Approximate values from a learned model

Calculations on a MoS₂ (0001) [P6₃/mmc]/LaAlO₃ (110) [Pm3̄m] stack with ML-r²SCAN+rVV10 with HSE06 band edges yield a valence-band edge of MoS₂ above that of LaAlO₃ of 1.79 eV. Calculations on the interface of KNb₀.₅Sb₀.₅O₃ with K₀.₅Ag₀.₅NbO₃ grown on SrTiO₃(001) with an ML model of a dielectric-dependent hybrid + spin-orbit coupling (remark: this method failed a lab check) yield a conduction-band edge of K₀.₅Ag₀.₅NbO₃ above that of KNb₀.₅Sb₀.₅O₃ of -1.41 eV. With ML-DFT-r2SCAN, we obtain for the (101) surface of LaZn4Ge3 in P4/mmm an electron work function of 3.19 eV. With ML-r²SCAN+rVV10, we obtain for a-C₀.₅₁H₀.₃₂Si₀.₁₇ (mass density 2.353 g cm⁻³) (remark: a learned potential made the glass) a ΔE_form of 0.24 eV/atom.